Surrogate-model predictions

According to surrogate HSE06, the La_Zr substitutional defect immediately neighbouring a single Hf interstitial in Hf0.5Zr0.5O2 in hafnia's polar orthorhombic form, with Hf and Zr in alternate (001) planes has a binding energy in the neutral charge state of 4.42 eV.